Approximate values: calculated results with some random noise added.

Approximate r2SCAN puts the energy to transfer the dopant from the Al₀.₅Ga₀.₅As interior to the interface for Sb_As at the Al₀.₅Ga₀.₅As/GaAs(001) interface (1.56×10¹⁴/cm²) at -0.2 eV.
If approximate r2SCAN is used for vacancy-assisted diffusion of substitutional Ta on Ni sites in nickel, the resulting barrier to long-range migration in three dimensions is 1.0 eV.
Q: What is the approximate HSE06 ε(1+/0) − Ev for the Re(Mo)–v(S) complex in 2H-molybdenum disulphide (#194)? A: about 0.11 eV.
Applied to the C(O)–Cl(O) complex in α-aluminum oxide (#167) (remark: C_O–Cl_O(-1) has rearranged away from the named sites), approximate HSE06 gives the ε(0/1-) − Ev as about 4.15 eV.
The energy to transfer the dopant from the GaN interior to the interface obtained with approximate r2SCAN for Cu as an interstitial at the interface of AlN on GaN(0001) (2.85×10¹⁴ per cm²) is 0.2 eV.
Approximate HSE06+SOC puts the CBM of In₀.₀₆₂₅Al₀.₉₃₇₅As₀.₉₃₇₅P₀.₀₆₂₅ relative to Al₀.₇₅Ga₀.₂₅As₀.₅P₀.₅ for the interface of Al₀.₇₅Ga₀.₂₅As₀.₅P₀.₅ with In₀.₀₆₂₅Al₀.₉₃₇₅As₀.₉₃₇₅P₀.₀₆₂₅ on a (001) GaAs₀.₈₇₅P₀.₁₂₅ substrate at -0.04 eV.
With approximate r2SCAN with HSE06 band edges, the p-type Schottky barrier height for the Pt₂Te₃/O-terminated diamond(110) interface (remark: this method failed its lab check) is about 2.29 eV.
